{"formula": "Ru(0001) on SiO2(111) (α-cristobalite structure)", "xc": "ML-r2SCAN+rVV10", "remark": "this method failed a lab check", "work of separation [J/m²]": 0.93}
{"formula": "interface of La0.5Y0.5ScO3 with NaNbO3 (substrate: NaSbO3(001))", "xc": "an ML model of a dielectric-dependent hybrid with spin–orbit coupling", "remark": "this method failed a lab check", "electron barrier from the first layer into the second [eV]": -3.07}
{"formula": "R-3m TlBiS2(10-14) on P2/c ZnWO4(010)", "xc": "ML-r2SCAN+rVV10 with HSE06 band edges", "valence offset (film less substrate) [eV]": 2.99}
{"formula": "ZnAlPSe", "sg": "R3m", "case": "P on Se's site, in the growth that favours it most", "xc": "ML-r2SCAN+rVV10 with HSE06 band edges", "remark": "further charges may be stable", "formation energy with Fermi level in mid gap [eV]": 0.08}
{"formula": "In2BeGeN4", "sg": "Pmn2_1", "case": "temperature: 300", "xc": "ML-r2SCAN+rVV10", "mean lattice thermal conductivity with one isotope of each element at 300 K by the Boltzmann equation in r2SCAN [W/(m K)]": 24.9}
{"formula": "Ta(110)/LiTaO3(11−20) interface", "xc": "ML-r2SCAN+rVV10 with HSE06 band edges", "electron barrier [eV]": 1.08}
{"formula": "interface of In0.3125Ga0.6875Sb with AlSb (substrate: In0.875Al0.125As(001))", "xc": "ML-HSE06 with spin–orbit coupling", "remark": "this method failed a lab check", "hole barrier from the first layer into the second [eV]": 0.56}
{"formula": "Cu2Mg3Pu2", "sg": "Cmmm", "case": "Mg_Pu–Pu_Mg double antisite, charge: 0", "xc": "ML-r²SCAN", "energy to exchange two nearby atoms [eV]": 0.73}
{"formula": "Tl5Ru4Sn", "sg": "P4/mmm", "xc": "ML-r²SCAN", "bulk modulus [GPa]": 77}
{"formula": "Sr3Sn2Se5", "sg": "C2", "xc": "ML-r2SCAN and r2SCAN+rVV10", "static permittivity": 34.8}
{"formula": "Au(111)/ML SnO contact", "xc": "ML-r2SCAN+rVV10", "unrelaxed work of separation [J/m²]": 1.12}
{"formula": "a-Ge27Si9As25S39", "xc": "ML-r²SCAN", "remark": "a learned potential made the glass", "static dielectric constant": 12.5}
{"formula": "Ga5Ag3Mg4", "sg": "P-3", "case": "Ga_Ag–Ag_Ga double antisite, charge: 0", "xc": "ML-r²SCAN", "energy to exchange two nearby atoms [eV]": 0.16}
{"formula": "Mg28AlTe2Pt", "sg": "P1", "xc": "ML-r²SCAN", "plasma frequency [eV]": 3.79}
{"formula": "ordered Sc0.125Al0.875N", "sg": "Cm", "case": "Co_Sc", "xc": "ML-HSE06", "remark": "further charges may be stable", "transition level above valence band (0/-1) [eV]": 2.34}
{"formula": "SrCdO2", "sg": "Pmmn", "xc": "ML-HSE06", "predicted band gap [eV]": 2.50}
{"formula": "amorphous SiO2–MoHf interface", "xc": "ML-r²SCAN", "remark": "a learned potential made the glass", "unrelaxed work of separation [J/m²]": 2.82}
{"formula": "La24HfIn7N8", "sg": "R3c", "xc": "ML-r²SCAN", "predicted band gap [eV]": 0.00}
{"formula": "Bi8Ir5", "sg": "P-1", "case": "(100) facet", "xc": "ML-r2SCAN+rVV10", "surface energy [J/m²]": 0.74}
{"formula": "Bi7Mn7Y14CaB9", "sg": "Pmma", "xc": "ML-r2SCAN+rVV10", "bulk modulus [GPa]": 75}
{"formula": "YCrF5", "sg": "C2/m", "xc": "ML-r2SCAN+U", "mean electron mass [electron masses]": 3.2}
{"formula": "MgBaF4", "sg": "I4_1/amd", "xc": "ML-r²SCAN", "remark": "without LO-TO splitting", "top optical phonon [cm⁻¹]": 532}
{"formula": "ordered Ba0.25Ca0.75O", "sg": "R-3m", "xc": "ML-r²SCAN", "electronic permittivity": 3.70}
{"formula": "MgRb4Si2Te6", "sg": "C2", "xc": "ML-HSE06", "predicted band gap [eV]": 2.85}
{"formula": "Dy2O3(110) on top of CoCr2O4(100)", "xc": "ML-r2SCAN+rVV10 with HSE06 band edges", "remark": "4f levels left out", "valence offset (film less substrate) [eV]": -1.04}
{"formula": "chalcopyrite In0.5Ga0.5As", "case": "C_As", "xc": "ML-r2SCAN+rVV10 with HSE06 band edges", "remark": "further charges may be stable", "transition level above valence band (0/-1) [eV]": 0.01}
{"formula": "MoNbSc2C4", "sg": "P6_3/mmc", "xc": "ML-r2SCAN, quasi-harmonic to first order", "mean linear thermal expansion at 300 K by r2SCAN [10⁻⁶/K]": 6.8}
{"formula": "LaTa2CuF16", "sg": "P321", "xc": "ML-r2SCAN+rVV10", "predicted band gap [eV]": 2.44}
{"formula": "amorphous Si63Al37 oxynitride with 20% N", "xc": "ML-r²SCAN", "remark": "a learned potential made the glass", "static dielectric constant": 6.22}
{"formula": "a-Ta29Hf22C43H6 (2.698 g/cm3)", "xc": "ML-r²SCAN", "remark": "a learned potential made the glass", "static dielectric constant": 16.1}
{"formula": "La2ZnCoCl6", "sg": "R-3", "case": "(0001) surface", "xc": "ML-r²SCAN", "ionization potential [eV]": 4.95}
{"formula": "Sr2Pb3O8", "sg": "C2/m", "case": "(201) surface, from the bulk band edges", "xc": "ML-r²SCAN", "ionization potential [eV]": 6.53}